Machine-learning estimates (not first-principles results)

1L-BiOCl/graphite by ML-r2SCAN+rVV10 → ideal work of separation (unrelaxed) 0.25 J/m2
cubic Sr3Pd4Ge4 (space group I-43m) by ML-r2SCAN → plasma frequency 3.09 eV